compound; space group; functional; bulk modulus [GPa]
Sr₂Y₄Ge₃O₂; I4/mmm, tetragonal; ML-r2SCAN meta-GGA; 67